Estimated by a model fitted to DFT

Crystal	Case	Functional	Migration enthalpy [eV]
θ-Al2O3	As interstitial in the +1 charge state	ML-r2SCAN	0.47